Surrogate-model predictions

compound	theory	remark	interfacial work of separation [J/m²]
F-43m LiZnP(110) on I-42d CuGaSe2(101)	ML-predicted r2SCAN+rVV10	-	0.66
Cmcm VB(111) on P6/mmm FeSn(20-21)	ML-predicted r2SCAN+rVV10	-	3.17
hexagonal Ta₂AlC (0001) on an orthorhombic BaCO₃ (001) substrate	ML-predicted r2SCAN+rVV10	this method failed a lab check: work of separation	0.6
β-WP₂ (111) on a cubic BaF₂ (111) substrate	ML-predicted r2SCAN+rVV10	this method failed a lab check: work of separation	0.76